# ML estimates for real and hypothetical materials

Calculations on K6Na3AgRh3F24 (Pna21) with ML-r²SCAN shifted to the HSE06 gap yield a threshold energy for direct absorption of 1 per micrometer of 1.5 eV.
With ML-r²SCAN+U shifted to the HSE06 gap, we obtain for Ni2GaCo3O8 (R-3m) a threshold energy for direct absorption of 1 per micrometer of 3.8 eV.
With ML-r²SCAN shifted to the HSE06 gap, we obtain for Na<sub>5</sub>Ca<sub>2</sub>Se<sub>2</sub>S<sub>2</sub>Br (P-1, No. 2) a threshold energy for direct absorption of 1 per micrometer of 3.9 eV.
With ML-r²SCAN+rVV10 shifted to the HSE06 gap, we obtain for Fr<sub>4</sub>NaLi<sub>2</sub>Tl<sub>3</sub>Ag<sub>2</sub>Cl<sub>18</sub> (C2, No. 5) a threshold energy for direct absorption of 1 per micrometer of 2.2 eV.
Calculations on Na6PbF8 (R-3) with ML-r²SCAN shifted to the HSE06 gap yield a threshold energy for direct absorption of 1 per micrometer of 6.3 eV.
Calculations on CdNi<sub>2</sub>TeO<sub>6</sub> (R3, No. 146) with ML-r²SCAN+U shifted to the HSE06 gap yield a threshold energy for direct absorption of 1 per micrometer of 3.6 eV.
With ML-r²SCAN shifted to the HSE06 gap, we obtain for HoAcRuH<sub>6</sub> (P3m1, No. 156) a threshold energy for direct absorption of 1 per micrometer of 2.4 eV.
With ML-r²SCAN+U shifted to the HSE06 gap, we obtain for Mn2CoF6 (P21/c) a threshold energy for direct absorption of 1 per micrometer of 5.4 eV.